| compound | symmetry | case | theory | remark | result |
|---|---|---|---|---|---|
| glassy 86.4HfO₂-8Al₂O₃-3.4La₂O₃-2.3P₂O₅ (mol%) | - | - | ML-r2SCAN+rVV10 | a learned potential made the glass | mean coordination of the cations 6.11 |
| AgNa₂CsS₂ | Pnnm, no. 58 | - | ML-r2SCAN+rVV10 shifted to the HSE06 gap | - | refractive index at 589 nm 2.07 |
| NdIn₇P₈ | F4̄3m, no. 216 | - | ML-r2SCAN+rVV10 and r2SCAN | - | largest longitudinal g 10 mV m/N |
| Fe₃TaCa₃ | Cmcm, no. 63 | - | ML-r²SCAN | - | elastic constant (C12) 31 GPa |
| Ca₂Sr₄Sc | C2/m, no. 12 | - | ML-r²SCAN | - | plasmonic quality −ε1/ε2 at 633 nm 1.22 |
| HfAg3Zn12 | P4/mmm | - | ML-r²SCAN | - | interband ε2 (5 eV) 4.07 |
| NdAl₆Ti₁₀ | P3̄1m, no. 162 | neutral v_Nd, neodymium chemical potential at its upper limit | ML-r²SCAN | - | unrelaxed formation energy 3.40 eV |
| Mg₉Sc₂Y | P3̄, no. 147 | - | ML-r²SCAN | - | states at the Fermi level 0.75 per eV per atom |
| Al₂ZnSrS₅ | C222₁, no. 20 | - | ML-r2SCAN+rVV10 | - | gap slope with pressure -33 meV/GPa |
| BiLaTl₂Se₄ | P2/m, no. 10 | - | ML-r2SCAN + SOC | - | valence spin splitting 0.00 meV |
| PN₄H₈Cl | Pbcn, no. 60 | - | ML-r2SCAN+rVV10 shifted to the HSE06 gap | - | refractive index at 589 nm 1.62 |
| FeZnRb₂F₆ | Fm3̄m, no. 225 | - | ML-r2SCAN + SOC | - | valence spin splitting coefficient α 0.0000 eV Å |
| CdZnS₂ | R3m, no. 160 | at 300 kelvin | ML-r²SCAN | - | tunnelling percent of conductivity 0.9 |
| Ca₂OCu | Amm2, no. 38 | - | ML-r²SCAN | - | absorption of a small sphere in water (400 to 700 nm) 35.2 μm²/μm³ |
| NaSc6Cu15Si36 | R-3m | - | ML-r²SCAN | - | volume 16.2 Å³ per atom |
| Al₂Ba₂O₅ | Pbca, no. 61 | (0 1 0) facet, from the bulk band edges | ML-HSE | - | electron affinity -0.86 eV |
| Ba3LaRhO6 | P41212 | - | ML-r²SCAN | - | predicted least direct gap slope with log volume -1.59 eV |
| Gd3Sb5O12 | Ia-3d | - | ML-HSE | - | lead of parallel spins over the best other order -2 meV per magnetic atom |
| Mg₂ZnBa | Cmcm, no. 63 | - | ML-r²SCAN | - | interband ε2 (0.75 eV) 43.1 |
| Mg₄NbCo₄Si₆Ru₈ | Pmm2, no. 25 | - | ML-r²SCAN | - | elastic constant (C11) 350 GPa |
| Zn₂PtIrBa₄ | P6̄m2, no. 187 | - | ML-r2SCAN+rVV10 | - | width of hyperbolic range 0.000 eV |
| Ba₃In₂O₆(001) [I4/mmm] covered by MgPd(100) [Pm3̄m] | - | - | ML-r2SCAN+rVV10 with HSE06 band edges | this method failed a lab check | hole barrier 2.40 eV |
| Hf₄Cu₃BaO₁₂ | Cm, no. 8 | - | ML-r²SCAN | - | predicted least direct gap slope with log volume 0.13 eV |
| NbMo₂C₃ | Immm, no. 71 | - | ML-r²SCAN | - | Young's modulus 509 GPa |